Throughout this document, values are a machine-learned model's estimates of what the named functional would produce, not calculations or measurements. Some random noise has been added.

For the binding energy (positive if they attract) (between neutral defects) of a defect pair of the Au interstitial and In on the Ge site in zinc blende Si0.5Ge0.5 (atomically ordered alloy), ML-estimated HSE06 yields about 1.33 eV.
Here the binding energy (positive if they attract) (between neutral defects) for a defect pair of substitutional fluorine and substitutional sodium in diamond cubic silicon (Fd-3m) is given by ML-estimated HSE06 as about 4.2 eV.
According to ML-estimated HSE06, the neutral-interstitial binding energy for the Ru_i defect added to a cluster of one Ga substituted next to a vacancy in diamond-cubic Ge (Fd3̄m) equals 3.55 eV.
With ML-estimated HSE06, the interstitial trapping energy (energy before capture minus energy after, neutral charge states throughout) for an interstitial silver atom held at a vacancy decorated with four Ga on adjacent substitutional sites in diamond-cubic Ge (Fd-3m) is 3.2 eV.
Checked the ML-estimated HSE06 total cluster binding energy for a monovacancy with one Se and one Zn substituted in its first shell in α-Ge (remark: all defects neutral) and got 3.29 eV.
The entry for Ga on Ge's site next to O on Si's site in zinc-blende SiGe (F-43m, an ordered alloy) records the ML-estimated HSE06 E_bind (positive = bound) for neutral pair from neutral constituents as 1.5 eV.
According to ML-estimated HSE06, the pair binding energy for neutral pair from neutral constituents (positive means attraction) for P on Si's site next to interstitial Ag in zinc-blende SiGe (F-43m, an ordered alloy) equals about 0.3 eV.
If ML-estimated HSE06 is used for interstitial Hf next to interstitial Hf in diamond cubic Si (Fd-3m), the resulting association energy for neutral defects (energy cost of separating the pair) is 1.8 eV.
